Estimates, from a fitted model

# ML-estimated bandgap [electronvolts]; ML-estimated thermal conductivity κ [W/(m K)]; ML-estimated ΔH_f [eV/atom]; ML-estimated modulus of rigidity [GPa]
MgHfN₂ = 2.58 11.4 -1.69 154
Co₂HgSnSe₄ = 0.65 1.50 -0.36 22.2
Cs₀.₉₈K₀.₀₂Br = 7.08 0.80 -2.11 8.3
Rb₄(HfSe₅)₃ = 1.88 0.81 -1.10 12.3
SmAsSe = 0.85 1.86 -1.61 44.8
Ba₆Li₂Mn₂Ru₂O₁₇ = 1.26 1.47 -2.36 54
CaSiGeO₅ = 5.98 4.52 -2.86 72
In₈S₀.₆Te₁₄.₄ (C2/c, #15) = 0.96 0.59 -0.35 12.6
In₄Cu₁₉SeO₂₅ = 1.47 3.01 -0.95 38.7
SrGeN2 (Cmce) = 3.32 6.7 -0.78 51
Sb₃BrO₄ = 2.90 1.50 -1.36 18.3
RbTbZnS₃ = 3.22 1.42 -1.76 20.5
Mg₀.₉₄Mn₀.₀₆O = 5.55 14.7 -3.04 120
Ga₂Ge₂Se₅ = 1.75 1.73 -0.54 18.6
Rb6BaW2O10 = 4.15 0.71 -2.30 15.6
V1.8Fe0.2Te2O9 = 1.91 1.87 -1.76 31.8
K₂TeF₆ (P2₁/c, #14) = 5.11 0.99 -2.60 11.2
O₀.₉₆N₀.₀₄ = 3.23 1.74 0.09 5.4
La₂CrO₄ = 1.75 2.84 -3.26 59
MnGaPrSe₄ = 1.76 1.14 -1.30 23.2
Ca₀.₉₂Ba₀.₀₈MoO₄ = 4.47 3.52 -2.68 36.5
RbAg5Te3 = 0.61 0.193 -0.34 11.2
Rb₀.₈₅Cs₀.₁₅CaF₃ = 10.84 2.17 -3.73 27.3
SrYb₂Se₄ = 1.81 1.39 -2.06 26.4